Approximate values from a learned model (not calculations):

With ML-r2SCAN+rVV10, we obtain for the RuAl(110)–ML GaTe interface an unrelaxed work of adhesion of 1.4 J/m^2.
Calculations on Ba$_6$CaF$_{14}$ (No. 148) with ML-DFT (r2SCAN) yield a K$_0$ of 58 GPa.